Formula	Symmetry	System	Functional	Monoisotopic lattice thermal conductivity [W/m-K]
TiLi<sub>6</sub>SrGeSe<sub>4</sub>S<sub>4</sub>	I-42m	evaluated at temperature T = 300 K	ML-DFT-r2SCAN	1.7
tugtupite (AlBeNa<sub>4</sub>Si<sub>4</sub>O<sub>12</sub>Cl)	-	evaluated at temperature T = 300 K	ML-DFT-r2SCAN	3
cupric molybdate (CuMoO<sub>4</sub>)	P2<sub>1</sub>/c	evaluated at temperature T = 300 K	ML-r2SCAN+U	2.3
zinc-blende manganese monotelluride	-	evaluated at temperature T = 300 K	ML-DFT-r2SCAN	10